formula, symmetry, case, theory, vacuum work function [eV]
monoclinic Y4FePd intermetallic, "C2/c, monoclinic", (021) face, ML-r2SCAN+rVV10, 3.06
KAu2S2, P-3m1, (10-11) surface, ML-r2SCAN, 4.57
Sc2CuZn2, C2/m, (101) surface, ML-r2SCAN, 3.59
monoclinic Hf2Ni5Cu2 intermetallic, "C2/m, monoclinic", (001) face, ML-r2SCAN, 4.62
orthorhombic Sc8Sb4CS3(100) surface, "Immm, orthorhombic", -, ML-r2SCAN, 3.68
trigonal LaY7Cu7Ge8Mo(01-12) surface, "P-3, trigonal", -, ML-PBEsol, 3.68
hexagonal platinum boride (Pt2B), "P6_3/mmc, hexagonal", (20-21) face, ML-r2SCAN, 5.38
orthorhombic scandium hafnium silicide (ScHfSi), "Ima2, orthorhombic", (231) face, ML-r2SCAN, 3.66